Compound & Theory & Remark & Estimated band gap energy by the Tauc method [eV] \\
\hline
amorphous Al55Mo45 oxide & ML-r²SCAN with HSE06's shift & a learned potential made the glass; this method failed a lab check & 4.09 \\
melt-quenched amorphous (Ta$_2$O$_5$)$_{0.361}$(HfO$_2$)$_{0.639}$ & ML-r²SCAN with HSE06's shift & a learned potential made the glass; this method failed a lab check & 4.81 \\
melt-quenched amorphous Ge$_{37}$Te$_{46}$Se$_{17}$ & ML-r²SCAN with HSE06's shift & a learned potential made the glass; this method failed a lab check & 0.59 \\
amorphous Sb8Ti92 & ML-r²SCAN with HSE06's shift & a learned potential made the glass; this method failed a lab check & 2.79 \\